Estimated by a model fitted to DFT

According to surrogate r²SCAN+rVV10, the interface between Fe(110) and Al-terminated V2AlC(0001) (remark: this method has passed no lab check, and failed one on pairs that react) has an interfacial work of separation of 4.09 J/m2.